Rough figures, taken from calculations and perturbed at random

formula & system & theory & location of ε(+3/+1) above the valence band edge [eV] \\
\hline
polar orthorhombic HfO2 & complex of the N_O substitutional defect and a single Si atom replacing Hf at nearest-neighbour separation & approximate HSE06 & 1.93 \\